Surrogate-model predictions

B2 NdHg(111)/hexagonal HfB2(10-11) / estimated r²SCAN+rVV10 / work of separation W_sep: 2.46 J/m2